| formula | symmetry | case | method | remark | result |
|---|---|---|---|---|---|
| Mg2SnSiP4 | I-4 | point defect V_Mg, at the defect's most favorable μ limit | ML-r2SCAN with HSE06 band edges | further charges may be stable | formation energy (charge +2, Fermi level at VBM) 1.3 eV |
| Co2WS4 | I-42m | - | ML-r2SCAN | - | r²SCAN energy gap without spin-orbit interaction 0.6 eV |